C16H24CoN2O14Se2 (space group #2); ML-HSE06; estimated band gap: 3.39 eV
Hf3ZnCd3PtO12 (space group P-1); ML-HSE06; estimated band gap: 3.64 eV
AsLiSiTe (space group #29); ML-DD-r²SCANH with spin-orbit coupling; estimated band gap: 2.30 eV
Ag2MnO8V3 (space group #146); ML-HSE06; estimated band gap: 1.90 eV
CoZn2In (space group Pna21); ML-HSE06; estimated band gap: 0.00 eV
Be8AlGa3P4N16 (space group P-1); ML-evGW0; estimated band gap: 6.77 eV
AsPtV (space group #10); ML-HSE06; estimated band gap: 0.00 eV
AlNbO4 (space group #141); ML-DD-r²SCANH with spin-orbit coupling; estimated band gap: 5.20 eV
Rb2S4W (space group #65); ML-HSE06; estimated band gap: 2.30 eV
AlKO2 (space group #166); ML-GW (G0W0 from r²SCAN); estimated band gap: 7.42 eV
Al32Hf2Lu6Re3V5 (space group #6); ML-HSE06; estimated band gap: 0.00 eV
LiPaS3 (space group #12); ML-HSE06; estimated band gap: 2.54 eV
AgInSTe2Zr (space group #63); ML-HSE06; estimated band gap: 0.11 eV
LaO6Tb3 (space group #5); ML-HSE06 (remark: 4f levels left out); estimated band gap: 5.27 eV
Hf3S8Si (space group #12); ML-G0W0 with spin-orbit coupling; estimated band gap: 2.13 eV
CaMnO8TiW (space group #33); ML-HSE06; estimated band gap: 2.88 eV
BBaCoCuO5 (space group #100); ML-HSE06; estimated band gap: 2.76 eV
ordered Mg0.2Cd0.8Te (space group #82); ML-HSE06; estimated band gap: 1.91 eV
Cu4Ge12In4Se4Si7 (space group #81); ML-HSE06; estimated band gap: 0.75 eV
BeH12K4Mg3 (space group #8); ML-HSE06; estimated band gap: 4.35 eV
O7Si2Te (space group #205); ML-HSE06; estimated band gap: 4.85 eV
Cl2GeIK (space group #11); ML-HSE06; estimated band gap: 3.06 eV
AgCO2 (space group #5); ML-HSE06; estimated band gap: 3.48 eV
Bi3CuO6 (space group P21); ML-HSE06; estimated band gap: 1.57 eV
B4BaH4N8Zr3 (space group #64); ML-HSE06; estimated band gap: 1.50 eV
As2CaGa4P4 (space group #160); ML-HSE06; estimated band gap: 0.91 eV
Al3Ge2Sr3 (space group #63); ML-HSE06; estimated band gap: 0.00 eV
CdMn2Te4 (space group #12); ML-HSE06; estimated band gap: 0.00 eV
Li2Te2O5 (space group P212121); ML-HSE06; estimated band gap: 4.47 eV
Al31BiN32 (space group #215); ML-HSE06; estimated band gap: 1.45 eV
Br2CdF8N4 (space group #12); ML-HSE06; estimated band gap: 4.03 eV
CuLa3O5 (space group #12); ML-GW (G0W0 from r²SCAN); estimated band gap: 3.72 eV